These calculated values have been blurred a little, so none is exact

Calculations on a nearest-neighbor pair of zirconium substituting for scandium and a N_O substitution in cubic Sc2O3 with approximate HSE06 yield a reaction energy gain for N_O(0) + Zr_Sc(+1) → N_O–Zr_Sc(+1) of 0.05 eV. Calculations on an empty O lattice site with a single P atom replacing Si as its nearest neighbour in HfSiO4 in I41/amd with approximate HSE06 yield a pair binding energy at total charge +3 of -0.9 eV. Calculations on the first-neighbour pair formed by O at an interstitial site and H at an interstitial site in polar orthorhombic HfO2 with approximate HSE06 yield a ε(+1/-1) − E_V of 2.22 eV. Calculations on a Si_Al substitution beside substitutional Si on the Al sublattice in θ-Al2O3 with approximate HSE06 yield a fixed-charge binding energy for Si_Al(+1) + Si_Al(+1) → Si_Al–Si_Al(+2) of -0.84 eV. With approximate r2SCAN, we obtain for interstitial Ag diffusion in LiTaO3 in R3c (rhombohedral, charge +1) a rate-limiting migration barrier (in all three dimensions) of 2.19 eV. With approximate HSE06, we obtain for the V_O defect and the O monovacancy side by side in hexagonal La2O3 in P-3m1 (remark: v_O–v_O(+4) may not be converged) a location of ε(+4/+3) above the valence band edge of 2.73 eV. With approximate HSE06, we obtain for the nearest-neighbour pair of F occupying one N site and the As_N substitutional defect in wurtzite GaN a complex binding energy for total charge +2 of -0.07 eV. With approximate HSE06, we obtain for the O-on-Se substitution immediately neighbouring one Cl atom in place of a host Se atom in 2H-WSe2 in P63/mmc a transition level above valence band (+1/0) of 0.95 eV. Calculations on Ti on the Hf site beside Ga replacing a Hf atom in HfZrO4 in Pc (an ordered alloy) with approximate HSE06 yield a -1/-2 ionization level above the VBM of 4.15 eV. With approximate HSE06, we obtain for an interstitial O atom adjacent to a single Ge atom replacing Y in bixbyite Y2O3 a complex binding energy for total charge -3 of -0.2 eV. Calculations on In on Ge's site next to interstitial O in α-Ge with approximate HSE06 yield a binding energy of the pair in charge state -1 of -0.24 eV. With approximate HSE06, we obtain for interstitial O carrying total charge 0 in InP (zinc-blende) a long-range migration barrier (in all three dimensions) of 2.49 eV. Calculations on interstitial Ag atoms with charge +1 in Si3N4 (β-phase) with approximate HSE06 yield a migration barrier (along [0 0 1]) of 0.23 eV. With approximate HSE06, we obtain for one Al atom in place of a host Zr atom paired with La substituting for Zr at nearest-neighbour distance in monoclinic ZrO2 in P21/c (remark: the host may rearrange around Al_Zr–La_Zr(0)) a transition level above valence band (0/-2) of 1.47 eV. Calculations on the +2 state of Be in interstitial configuration in GaAs (zinc-blende) with approximate r2SCAN yield a kinetic barrier to long-range diffusion (in all three dimensions) of 0.78 eV. With approximate HSE06, we obtain for a complex of substitutional Cl on the Te sublattice and an In_Cd substitution in zinc-blende CdTe a binding energy (positive if they attract) (between neutral defects) of 0.63 eV. Calculations on Cr in interstitial configuration carrying total charge +1 in rock-salt MgO (unpaired electrons: 5) with approximate HSE06 yield a long-range migration barrier (in all three dimensions) of 0.88 eV. With approximate HSE06, we obtain for interstitial fluorine next to a H_i interstitial in alpha-quartz SiO2 in P3221 (remark: F_i can rearrange into a lower defect) a fixed-charge binding energy for F_i(0) + H_i(+1) → F_i–H_i(+1) of 0.7 eV. With approximate HSE06, we obtain for the Al_Ti-V_O complex in anatase TiO2 in I41/amd a transition level above valence band (+2/+1) of 0.22 eV. Calculations on a nearest-neighbor pair of Zr replacing a Ga atom and Li on the Ga site in β-Ga2O3 in C2/m with approximate HSE06 yield an association energy for Li_Ga(-2) + Zr_Ga(+1) → Li_Ga–Zr_Ga(-1) of 1.11 eV. Calculations on Pt migration by the vacancy mechanism in TiN in Fm-3m (rock-salt, on Ti's site, paired with a vacancy of Ti) with approximate r2SCAN yield a migration barrier (in all three dimensions) of 3.76 eV. With approximate HSE06, we obtain for a complex of Be replacing a Si atom and a P atom occupying a Si site in 4H-SiC in P63mc a transition level above valence band (0/-1) of 0.95 eV. With approximate r2SCAN, we obtain for interstitially diffusing N in Ti (hcp) a kinetic barrier to long-range diffusion (in all three dimensions) of 2.5 eV. Calculations on a single N vacancy and a single O atom replacing N side by side in wurtzite AlN with approximate HSE06 yield a E(+2/+1) − E_VBM of 3.5 eV. Calculations on a Li_Zn substitution beside Ga in place of one Zn atom in InGaZnO4 in P2/m (an ordered alloy) with approximate HSE06 yield an energy gain upon Ga_Zn(+1) + Li_Zn(0) → Ga_Zn–Li_Zn(+1) of 0.54 eV. With approximate HSE06, we obtain for Al on the Si sublattice directly beside substitutional Al on the Si site in orthorhombic Si2N2O a +1/0 ionization level above the VBM of -0.1 eV. Calculations on tin hopping via vacancies in ZnSe in F-43m (zinc-blende, on Zn's site, paired with a vacancy of Zn, charge 0) with approximate HSE06 yield a migration enthalpy (in all three dimensions) of 1.99 eV. With approximate r2SCAN, we obtain for substitutional N on the Si sublattice diffusing with a Si vacancy with charge 0 in silicon (unpaired electrons: 1) (remark: The program warned of excitonic_instability at the lowest form or on the highest hop, so an electronic state may not be the lowest) a migration energy (in all three dimensions) of 3.65 eV. With approximate HSE06, we obtain for a single Mg atom replacing Al directly beside a vacant Al site in rhombohedral LaAlO3 (remark: the host may rearrange around Mg_Al–v_Al(0); the host may rearrange around v_Al(+1)) a binding energy (positive if they attract) (Mg_Al(-1) + v_Al(+1) → Mg_Al–v_Al(0)) of 0.33 eV. Calculations on a N_C substitution paired with substitutional tin on the carbon sublattice in cubic diamond (C) with approximate HSE06 yield a binding energy (positive if they attract) (N_C(+1) + Sn_C(0) → N_C–Sn_C(+1)) of 1.62 eV. With approximate r2SCAN, we obtain for Al_int with charge +1 in zinc-blende GaP a diffusion barrier (in all three dimensions) of 1.17 eV. Calculations on Si substituting B and migrating via a B vacancy with charge -2 in cubic BN with approximate HSE06 yield a rate-limiting migration barrier (in all three dimensions) of 3.79 eV.